Surrogate-model predictions

Q: What does ML-HSE06 give for Sc on Al's site next to Si on Al's site in α-Al2O3 in R-3c?
A: The binding energy (positive if they attract) (Sc_Al(0) + Si_Al(-1) → Sc_Al–Si_Al(-1)) is 1.05 eV.